The following values are all machine-learning estimates of the named functional's results, rather than calculations or measurements. Some random noise has been added.

Question: For the bismuth–boron complex (Bi_{S}–B_{i}) in zinc-blende ZnS, what is the binding energy (neutral pair from neutral constituents, energy cost of separating the pair) in ML-predicted HSE06 hybrid DFT? Answer: 3.0 eV.
Our ML-predicted HSE06 hybrid DFT estimate of the pair binding energy for neutral pair from neutral constituents (positive if bound) for a defect pair of an Al monovacancy and an As-for-Al substitution in theta-Al2O3 is about 6.8 eV.
The binding energy E_b (isolated defects minus complex) for neutral defects for a W interstitial neighboring a substitutional Ta impurity at the Ti site in anatase (TiO₂), according to ML-predicted HSE06 hybrid DFT, is about -0.2 eV.
Using ML-predicted HSE06 hybrid DFT, we find that the binding energy E_b (positive = bound) for neutral pair from neutral constituents for the Zn–Br complex (Zn_W–Br_S) in 2H-WS2 is 1.72 eV.
The value we adopt for the ML-predicted HSE06 hybrid DFT binding energy (positive if they attract) (between neutral defects) of a S–F defect pair (S$_{\mathrm{i}}$–F$_{\mathrm{i}}$) in cubic zinc telluride is 1.7 eV.
For a system consisting of a vacancy of Ti next to Mo on Sr's site in tetragonal SrTiO3 (I4/mcm), the ML-predicted HSE06 hybrid DFT E_b for neutral pair from neutral constituents (> 0 is attractive) is 6.10 eV.
